{"compound": "AgFeSeBr2", "space_group": "Cmcm, orthorhombic", "method": "ML-r2SCAN meta-GGA", "hole effective mass along the c axis [m₀]": 1.11}
{"compound": "MgCa2Te3", "space_group": "Immm", "method": "ML-r2SCAN+rVV10", "hole effective mass along the c axis [m₀]": 0.57}